Machine-learning estimates, not calculations

Sc₂Se₃ (001) [Fddd] on top of AlInP₂ (112) [P4̄m2] [zincblende (110)] by ML-estimated r2SCAN+rVV10 => ideal work of separation 1.17 J m⁻²
Ti₈Se₃ (001) [C2/m] on top of CdCl₂ (0001) [R3̄m] by ML-estimated r2SCAN+rVV10 (remark: this method failed a lab check: work of separation) => ideal work of separation 1.04 J m⁻²
TiB₂ (101̄2) [P6/mmm] on top of MgPd (110) [Pm3̄m] by ML-estimated r2SCAN+rVV10 => ideal work of separation 2.64 J m⁻²
Ti₃O (101̄0) [P3̄1c] on top of Ta₂N (101̄0) [P3̄1m] by ML-estimated r2SCAN+rVV10 => ideal work of separation 5.69 J m⁻²
Pa (110) [I4/mmm] on top of RuGa₂ (010) [Fddd] by ML-estimated r2SCAN+rVV10 (remark: this method failed a lab check: work of separation) => ideal work of separation 3.85 J m⁻²
Bi (0001) [R3̄m] on top of Ge (110) [Fd3̄m] by ML-estimated r2SCAN+rVV10 (remark: this method failed a lab check: work of separation) => ideal work of separation 0.67 J m⁻²
Nb₂B₃ (010) [Cmcm] on top of GaO₂H (100) [Pnma] by ML-estimated r2SCAN+rVV10 (remark: this method failed a lab check: work of separation) => ideal work of separation 1.76 J m⁻²
TaN-terminated Ta₂N (101̄1) with a Cu (111) overlayer by ML-estimated r2SCAN+rVV10 (remark: this method has passed no lab check, and failed one on pairs that react) => ideal work of separation 2.6 J m⁻²
Rb₂S₃ (110) [Cmc2₁] on top of GaSe (0001) [P6̄m2] by ML-estimated r2SCAN+rVV10 => ideal work of separation 0.23 J m⁻²
Hf₂Si (101) [I4/mcm] on top of TmMg (100) [Pm3̄m] by ML-estimated r2SCAN+rVV10 => ideal work of separation 2.76 J m⁻²
SrPd₅ (101̄0) [P6/mmm] on top of CuInSe₂ (110) [I4̄2d] by ML-estimated r2SCAN+rVV10 (remark: this method failed a lab check: work of separation) => ideal work of separation 1.88 J m⁻²
Cu (100) [Fm3̄m] on top of Mo₃Al₂C (100) [P4₁32] by ML-estimated r2SCAN+rVV10 => ideal work of separation 3.66 J m⁻²